Machine-learning estimates for real and hypothetical materials (not calculations).

1. LaGaO3/KTa0.5Nb0.5O3 on KNbO3(001): an ML model of a dielectric-dependent hybrid + spin-orbit coupling (remark: this method failed a lab check) hole barrier from the first layer into the second -0.03 eV
2. Sc2MoO6 (Pca21): ML-r2SCAN (remark: without LO-TO splitting) highest zone-center phonon frequency 859 cm⁻¹
3. V (Im-3m), dilute Ag solute: ML-r2SCAN heat of solution from its element 0.99 eV
4. Ti6BiGe (P-6m2): ML-r2SCAN formation energy -0.28 eV per atom
5. In7BiSe20 (Cm): ML-G0W0 with spin-orbit coupling estimated band gap 1.62 eV
6. Pr3NO3 (Pnma): an ML model of an optimally tuned hybrid (remark: 4f levels left out) estimated band gap 2.58 eV
7. LiInP2Se6 (P-31c), Li vacancy: ML-r2SCAN+rVV10 with HSE06 band edges (remark: further charges may be stable) transition level above valence band (0/-1) 0.39 eV
8. monolayer WS2 on Ag(100): ML-r2SCAN+rVV10 unrelaxed work of separation 0.68 J/m²
9. ZnMoSi2O6 (C2/c): ML-r2SCAN+U hole mass 8.6 m_e
10. Mg0.54Si0.46O1.06N0.27 glass: ML-r2SCAN (remark: a learned potential made the glass) formation energy -2.52 eV/atom
11. CaV5SiNi2 (P4/nmm): ML-r2SCAN plasma frequency 2.42 eV
12. fcc Au(111) on a trigonal Pd3P2S8(0001) substrate: ML-r2SCAN+rVV10 with HSE06 band edges (remark: this method failed a lab check) electron barrier 0.47 eV